Q: What does ML-r2SCAN+rVV10 give for orthorhombic RaGdCl5 [Fdd2, orthorhombic]?
A: The electron effective mass m* is 40 m0.

Q: What does ML-r2SCAN+rVV10 give for BiGeTe3 [R-3]?
A: The electron effective mass m* is 0.121 m0.

Q: What does ML-HSE06 with spin-orbit coupling where it matters, over all directions give for orthorhombic Li5TlO4 [Pmmn, orthorhombic]?
A: The electron effective mass m* is 0.52 m0.

Task: estimate the ML-r2SCAN+rVV10 result for KLaInAs4HSe2 [P21/m].
Answer: electron effective mass m* 0.37 m0

Q: What does ML-HSE06 with spin-orbit coupling where it matters, over all directions give for Ca3Y12ZrSe2S22 [Cm]?
A: The electron effective mass m* is 1.03 m0.

Q: What does ML-r2SCAN+rVV10 give for monoclinic NaP2HS6 [C2/c, monoclinic]?
A: The electron effective mass m* is 1.59 m0.

Task: estimate the ML-r²SCAN result for CsTl(HF2)2 [I422].
Answer: electron effective mass m* 0.99 m0

Q: What does ML-r²SCAN give for stillwellite-type LaSiBO5 [P31, trigonal]?
A: The electron effective mass m* is 19.6 m0.

Task: estimate the ML-r²SCAN result for Li2CdS2 [P3m1].
Answer: electron effective mass m* 0.29 m0

Q: What does ML-r2SCAN+rVV10 give for Ba2Sr4Al3B9Sb16 [P1]?
A: The electron effective mass m* is 0.47 m0.

Q: What does ML-r²SCAN give for monoclinic CaCuNb2O7 [P21/c, monoclinic]?
A: The electron effective mass m* is 8.0 m0.

Q: What does ML-r²SCAN give for tetragonal CsMgH2Cl [P4/mmm, tetragonal]?
A: The electron effective mass m* is 0.40 m0.

Task: estimate the ML-r2SCAN+rVV10 result for orthorhombic Ba4BiSbO [Cmcm, orthorhombic].
Answer: electron effective mass m* 0.271 m0

Task: estimate the ML-r2SCAN+U result for triclinic SrVFe3F10 [P-1, triclinic].
Answer: electron effective mass m* 9.2 m0

Task: estimate the ML-r2SCAN+rVV10 result for C5H4Br13Cu5N [P-1].
Answer: electron effective mass m* 13.7 m0

Task: estimate the ML-r2SCAN+rVV10 result for rhombohedral TlInAl2Br8 [R-3, rhombohedral].
Answer: electron effective mass m* 0.89 m0

Q: What does ML-r²SCAN give for orthorhombic K2BiNbO6 [Pmc21, orthorhombic]?
A: The electron effective mass m* is 0.44 m0.

Q: What does ML-r²SCAN give for orthorhombic Lu2Zn2O5 [Pnnm, orthorhombic]?
A: The electron effective mass m* is 0.38 m0.

Task: estimate the ML-r2SCAN+rVV10 result for triclinic C4H5O4NS [P-1, triclinic].
Answer: electron effective mass m* 5.9 m0

Q: What does ML-r2SCAN+rVV10 give for triclinic C10H23ClO4 [P-1, triclinic]?
A: The electron effective mass m* is 2.26 m0.

Q: What does ML-r²SCAN give for Pb5Zr4TiO15 [P1]?
A: The electron effective mass m* is 2.9 m0.

Task: estimate the ML-r2SCAN+rVV10 result for monoclinic SbO2H5Cl6 [C2/c, monoclinic].
Answer: electron effective mass m* 1.16 m0

Q: What does ML-r²SCAN give for monoclinic HgGe(PO4)2 [C2/m, monoclinic]?
A: The electron effective mass m* is 0.57 m0.

Task: estimate the ML-r2SCAN+rVV10 result for orthorhombic CaYAuTe2S [Cmcm, orthorhombic].
Answer: electron effective mass m* 0.57 m0

Q: What does ML-r2SCAN+rVV10 give for monoclinic LiSrI3 [C2/c, monoclinic]?
A: The electron effective mass m* is 0.73 m0.

Q: What does ML-r²SCAN give for rhombohedral K4BiIn3S8 [R-3m, rhombohedral]?
A: The electron effective mass m* is 0.42 m0.

Task: estimate the ML-r2SCAN+U result for triclinic Li2Ni2Mo3O12 [P-1, triclinic].
Answer: electron effective mass m* 16.4 m0

Task: estimate the ML-r2SCAN+rVV10 result for orthorhombic Rb2Li2ZrTe4 [C222, orthorhombic].
Answer: electron effective mass m* 0.98 m0

Q: What does ML-r2SCAN+rVV10 give for monoclinic Fr3Y2ScSe6 [C2/m, monoclinic]?
A: The electron effective mass m* is 0.56 m0.

Task: estimate the ML-r²SCAN result for monoclinic Ni2WO4(TeO3)2 [C2/c, monoclinic].
Answer: electron effective mass m* 2.41 m0

Q: What does ML-r²SCAN give for BaBiAs5Pb2O18 [P2]?
A: The electron effective mass m* is 1.49 m0.

Q: What does ML-r2SCAN+rVV10 give for Hg(BrO4)2·6H2O [P-3m1]?
A: The electron effective mass m* is 0.70 m0.